Task: estimate the ML-r2SCAN+rVV10 result for the WSSe monolayer (Se side down)/TiTe$_2$ interface.
Answer: energy per unit area to separate the interface into unrelaxed slabs 0.28 J m-2

Q: What does ML-r2SCAN+rVV10 give for the HfSe$_2$ monolayer/Y(0001) interface?
A: The energy per unit area to separate the interface into unrelaxed slabs is 2.13 J m-2.

Task: estimate the ML-r2SCAN+rVV10 result for monolayer ZrSe2 on PtTe.
Answer: energy per unit area to separate the interface into unrelaxed slabs 0.30 J m-2

Task: estimate the ML-r2SCAN+rVV10 result for monolayer GaTe on Y(10-10).
Answer: energy per unit area to separate the interface into unrelaxed slabs 4.48 J m-2

Q: What does ML-r2SCAN+rVV10 give for the WSSe monolayer (S side down)/Ag(111) interface?
A: The energy per unit area to separate the interface into unrelaxed slabs is 0.65 J m-2.

Task: estimate the ML-r2SCAN+rVV10 result for the phosphorene monolayer/NiAl(110) interface.
Answer: energy per unit area to separate the interface into unrelaxed slabs 1.47 J m-2

Q: What does ML-r2SCAN+rVV10 give for the PdSe$_2$ monolayer/Pt(110) interface?
A: The energy per unit area to separate the interface into unrelaxed slabs is 2.01 J m-2.

Task: estimate the ML-r2SCAN+rVV10 result for monolayer MoTe2 on NbSe2.
Answer: energy per unit area to separate the interface into unrelaxed slabs 0.35 J m-2